Q: What does ML-DFT (r2SCAN) give for Na-doped Ir at 600 K?
A: The segregation free energy at grain boundaries (ΔF_seg) is -0.9 eV.

Task: estimate the ML-DFT (r2SCAN) result for C-doped Ni at 750 K.
Answer: segregation free energy at grain boundaries (ΔF_seg) -0.8 eV

Task: estimate the ML-DFT (r2SCAN) result for Au-doped Ru at 850 K.
Answer: segregation free energy at grain boundaries (ΔF_seg) -0.7 eV

Q: What does ML-DFT (r2SCAN) give for Si-doped Ni at 600 K?
A: The segregation free energy at grain boundaries (ΔF_seg) is -0.4 eV.

Task: estimate the ML-DFT (r2SCAN) result for Ba-doped Pt at 800 K.
Answer: segregation free energy at grain boundaries (ΔF_seg) -1.9 eV

Task: estimate the ML-DFT (r2SCAN) result for vanadium in hexagonal close-packed cobalt at 750 K.
Answer: segregation free energy at grain boundaries (ΔF_seg) -0.2 eV

Q: What does ML-DFT (r2SCAN) give for P-doped Ir at 600 K?
A: The segregation free energy at grain boundaries (ΔF_seg) is -1.8 eV.

Task: estimate the ML-DFT (r2SCAN) result for Hf in Cu at 650 K.
Answer: segregation free energy at grain boundaries (ΔF_seg) -0.8 eV

Q: What does ML-DFT (r2SCAN) give for Cd-doped Ir at 700 K?
A: The segregation free energy at grain boundaries (ΔF_seg) is -0.8 eV.

Q: What does ML-DFT (r2SCAN) give for Cd-doped Al at 450 K?
A: The segregation free energy at grain boundaries (ΔF_seg) is -0.4 eV.

Q: What does ML-DFT (r2SCAN) give for Te-doped Pd at 600 K?
A: The segregation free energy at grain boundaries (ΔF_seg) is -0.5 eV.

Q: What does ML-DFT (r2SCAN) give for Cu-doped Ti at 850 K?
A: The segregation free energy at grain boundaries (ΔF_seg) is -0.4 eV.

Q: What does ML-DFT (r2SCAN) give for I-doped W at 450 K?
A: The segregation free energy at grain boundaries (ΔF_seg) is -2.4 eV.

Task: estimate the ML-DFT (r2SCAN) result for I-doped Ag at 400 K.
Answer: segregation free energy at grain boundaries (ΔF_seg) -0.7 eV

Task: estimate the ML-DFT (r2SCAN) result for Cr-doped Ni at 450 K.
Answer: segregation free energy at grain boundaries (ΔF_seg) -0.2 eV

Q: What does ML-DFT (r2SCAN) give for B-doped Ir at 500 K?
A: The segregation free energy at grain boundaries (ΔF_seg) is -1.7 eV.

Task: estimate the ML-DFT (r2SCAN) result for H-doped Al at 550 K.
Answer: segregation free energy at grain boundaries (ΔF_seg) -0.2 eV

Task: estimate the ML-DFT (r2SCAN) result for Ga-doped Ti at 900 K.
Answer: segregation free energy at grain boundaries (ΔF_seg) -0.3 eV

Q: What does ML-DFT (r2SCAN) give for Mn-doped W at 650 K?
A: The segregation free energy at grain boundaries (ΔF_seg) is -0.6 eV.

Q: What does ML-DFT (r2SCAN) give for Bi-doped Cu at 600 K?
A: The segregation free energy at grain boundaries (ΔF_seg) is -1.0 eV.

Task: estimate the ML-DFT (r2SCAN) result for Sb-doped Cu at 650 K.
Answer: segregation free energy at grain boundaries (ΔF_seg) -0.7 eV

Q: What does ML-DFT (r2SCAN) give for Br-doped Cu at 650 K?
A: The segregation free energy at grain boundaries (ΔF_seg) is -1.1 eV.

Task: estimate the ML-DFT (r2SCAN) result for Pd-doped Ti at 550 K.
Answer: segregation free energy at grain boundaries (ΔF_seg) -0.3 eV

Task: estimate the ML-DFT (r2SCAN) result for B in Ni at 900 K.
Answer: segregation free energy at grain boundaries (ΔF_seg) -1.6 eV

Q: What does ML-DFT (r2SCAN) give for Hg-doped Cu at 400 K?
A: The segregation free energy at grain boundaries (ΔF_seg) is -0.6 eV.

Q: What does ML-DFT (r2SCAN) give for H-doped Pt at 600 K?
A: The segregation free energy at grain boundaries (ΔF_seg) is -0.1 eV.

Q: What does ML-DFT (r2SCAN) give for O in Cu at 500 K?
A: The segregation free energy at grain boundaries (ΔF_seg) is -0.9 eV.

Q: What does ML-DFT (r2SCAN) give for oxygen in hexagonal close-packed cobalt at 900 K?
A: The segregation free energy at grain boundaries (ΔF_seg) is -0.8 eV.

Task: estimate the ML-DFT (r2SCAN) result for Sn-doped Cu at 400 K.
Answer: segregation free energy at grain boundaries (ΔF_seg) -0.6 eV

Task: estimate the ML-DFT (r2SCAN) result for H-doped Ag at 850 K.
Answer: segregation free energy at grain boundaries (ΔF_seg) 0.0 eV

Task: estimate the ML-DFT (r2SCAN) result for Zr-doped Ir at 600 K.
Answer: segregation free energy at grain boundaries (ΔF_seg) -0.8 eV

Task: estimate the ML-DFT (r2SCAN) result for Ba-doped Ti at 500 K.
Answer: segregation free energy at grain boundaries (ΔF_seg) -0.6 eV